Surrogate-model predictions

Within ML-r2SCAN+rVV10, Ta$_{2}$Ni(211) [I4/mcm] on TaN(100) [Fm-3m] is found to have a work of interfacial separation of 3.6 J m⁻².

Within ML-r2SCAN+rVV10, P4/mmm Ba2Nb5O9(001) on F-43m NbRuSb(110) (remark: this method failed a lab check: work of separation) is found to have a work of interfacial separation of 1.5 J m⁻².

Within ML-r2SCAN+rVV10, Ir(110) [Fm-3m] on CaHI(001) [P4/nmm] (remark: this method failed a lab check: work of separation) is found to have a work of interfacial separation of 0.7 J m⁻².

Within ML-r2SCAN+rVV10, TmAu(110) [Pm-3m] on Y$_{3}$Al$_{5}$O$_{12}$(110) [Ia-3d] (remark: this method failed a lab check: work of separation) is found to have a work of interfacial separation of 2.2 J m⁻².